Surrogate-model predictions for real and hypothetical materials:

ML-r2SCAN+rVV10 with HSE06 band edges run on magnesium antimonate (100) [P42/mnm] on top of boron arsenate (100) [I-4] finished: valence band offset E_v(film) − E_v(substrate) = 0.65 eV
ML-r2SCAN+rVV10 with HSE06 band edges run on Cmcm Gd3NbO7(100) on I41/amd ZrSiO4(100) (remark: 4f levels left out) finished: valence band offset E_v(film) − E_v(substrate) = 0.88 eV